Learned estimates of DFT results (not simulated directly):

At the ML-DD-RSH-CAM level, Fe6 Pb1 S13 Zn3 (P1, #1) shows an estimated energy gap of 2.2 eV.